compound; space group; theory; optical birefringence (λ → ∞)
monoclinic CsInAs₂S₇; C2/c; ML-r2SCAN+rVV10 shifted to the HSE06 gap; 0.134